Machine-learning estimates, not calculations

## I41/amd WB(001)/I4/mmm Mn2Au(001) stack
surrogate r²SCAN+rVV10 results
W_sep: 3.73 J m-2

## Pm-3m ScPt(110)/Fm-3m Ir(111) stack
surrogate r²SCAN+rVV10 results
W_sep: 4.14 J m-2

## I4/mcm Mo2B(211)/C2/m GaTe(20-1) stack
surrogate r²SCAN+rVV10 results
remark: this method failed a lab check: work of separation
W_sep: 1.17 J m-2

## Pnma ZrPtGe(100)/Pnma PdGe(101) stack
surrogate r²SCAN+rVV10 results
W_sep: 3.39 J m-2

## P-3m1 HfTe2(0001) on C2/m Ni3Sn4(100)
surrogate r²SCAN+rVV10 results
W_sep: 1.09 J m-2

## Pm-3n V3Sn(110)/P42/mnm SnO2(110) stack
surrogate r²SCAN+rVV10 results
remark: this method failed a lab check: work of separation
W_sep: 3.8 J m-2

## Pnnm CuSe2(010)/Cmc21 Bi2SiO5(100) stack
surrogate r²SCAN+rVV10 results
remark: this method failed a lab check: work of separation
W_sep: 0.38 J m-2

## P63/mmc V2GaC(0001)/Fd-3m YPt2(110) stack
surrogate r²SCAN+rVV10 results
W_sep: 4.15 J m-2

## R-3m RbSmSe2(10-14)/I4/mmm Ca4P2O(001) stack
surrogate r²SCAN+rVV10 results
W_sep: 1.03 J m-2

## Immm Rb2PtS2(001)/P-3m1 MgCl2(0001) stack
surrogate r²SCAN+rVV10 results
W_sep: 0.23 J m-2

## Pnma ZrPtGe(001)/P213 PtAl(111) stack
surrogate r²SCAN+rVV10 results
W_sep: 3.77 J m-2

## Fm-3m Co2FeAl(100) on P-4m2 InGaAs2(100) [zincblende (110)]
surrogate r²SCAN+rVV10 results
remark: this method failed a lab check: work of separation
W_sep: 2.64 J m-2

## I4/mmm HfH2(112)/P213 ZrOS(110) stack
surrogate r²SCAN+rVV10 results
remark: this method failed a lab check: work of separation
W_sep: 1.98 J m-2

## Pm-3m TiRu(111)/P42/nmc ZrO2(101) stack
surrogate r²SCAN+rVV10 results
remark: this method failed a lab check: work of separation
W_sep: 2.19 J m-2

## Pm-3m NbIr3(110) on R-3m Sb2Te3(0001)
surrogate r²SCAN+rVV10 results
remark: this method failed a lab check: work of separation
W_sep: 2.53 J m-2

## Fm-3m PrH2(110)/Fd-3m MgAl2O4(110) stack
surrogate r²SCAN+rVV10 results
remark: this method failed a lab check: work of separation
W_sep: 1.44 J m-2

## Im-3m Ta(111)/P63/mmc InSe(0001) stack
surrogate r²SCAN+rVV10 results
remark: this method failed a lab check: work of separation
W_sep: 2.55 J m-2

## Fm-3m LaBi(100)/I41/a SrZnF4(001) stack
surrogate r²SCAN+rVV10 results
remark: this method failed a lab check: work of separation
W_sep: 0.86 J m-2

## P21/c MoO2(010)/R-3 ZnPtF6(01-12) stack
surrogate r²SCAN+rVV10 results
remark: this method failed a lab check: work of separation
W_sep: 1.21 J m-2

## F-43m ScPtSb(110) on Cc Ga2Se3(010)
surrogate r²SCAN+rVV10 results
W_sep: 1.15 J m-2

## I4/mcm Fe2B(101)/Pnma Ir2Si(001) stack
surrogate r²SCAN+rVV10 results
W_sep: 4.12 J m-2

## Fm-3m Pb(110)/Pm-3m MgPd(110) stack
surrogate r²SCAN+rVV10 results
W_sep: 1.57 J m-2

## P6/mmm ThIr5(10-10) on P63/mmc Ho(10-11)
surrogate r²SCAN+rVV10 results
W_sep: 4.53 J m-2

## P6/mmm SrPd5(10-10)/P63/mmc ZrNi3(10-10) stack
surrogate r²SCAN+rVV10 results
W_sep: 4.17 J m-2

## P21/m NbSe3(001)/Pm-3m K3OI(100) stack
surrogate r²SCAN+rVV10 results
remark: this method failed a lab check: work of separation
W_sep: 0.82 J m-2

## P4/nmm PaAs2(001)/Cmcm ScGe(111) stack
surrogate r²SCAN+rVV10 results
W_sep: 1.21 J m-2

## CuZn(110) coating on LiF(001) (rock salt type)
surrogate r²SCAN+rVV10 results
remark: this method failed a lab check: a work of adhesion's change between two substrates
W_sep: 0.34 J m-2

## I4/m Nb4N5(100)/P63mc CdSe(10-10) stack
surrogate r²SCAN+rVV10 results
remark: this method failed a lab check: work of separation
W_sep: 1.24 J m-2

## P63/mmc Nb2GaC(0001)/Pnma ZrPtGe(100) stack
surrogate r²SCAN+rVV10 results
W_sep: 4.18 J m-2

## CoAl(110) coating on Sr-terminated SrSnO3(010) (orthorhombic perovskite type)
surrogate r²SCAN+rVV10 results
remark: this method failed a lab check: a work of adhesion's change between two substrates
W_sep: 0.97 J m-2

## Pm-3n Mo3Ga(110)/R-3m GaGeTe(0001) stack
surrogate r²SCAN+rVV10 results
remark: this method failed a lab check: work of separation
W_sep: 1.59 J m-2

## Fd-3m LuRh2(110)/F-43m ZnS(110) stack
surrogate r²SCAN+rVV10 results
remark: this method failed a lab check: work of separation
W_sep: 1.83 J m-2